Estimates, from a fitted model

ML-estimated volume per atom [Å³/atom]:
In2H3C2N3F5: 12.57
Mn-Cu-Ni compound Mn0.7Cu0.3Ni: 12.23
Fe2CuH4S2F8: 11.61
Ag5S2Cl: 20.2
Rb2Cu5WS3N19: 16.17
Ba6Br19Pr3: 33.0
RbCaTa4As3O19: 14.74
thulium scandium aluminum oxide Tm3Sc2Al3O12: 11.41
TiH8O2F5: 9.08
Na7P3Se11: 25.6
Cd3H14Se3S16N2: 17.15
europium iridium germanide EuIr2Ge2: 18.23
RbAl2AgP2O9: 15.26
N7H5IO2: 12.20
TaC4ClO4: 18.68
MnAl4Sb2O12: 10.07